Estimates, from a fitted model

Actually the ML-estimated Poisson ratio of MgTe0.4Cr0.6WO6 is 0.29. Actually the ML-estimated Poisson ratio of Cd2 Hf1 is 0.30.